Machine-learning estimates, not calculations

Within ML-r²SCAN+rVV10, NbRu(101) (P4/mmm) with an Ag(111) (Fm-3m) overlayer is found to have a work of separation of 2.85 J/m².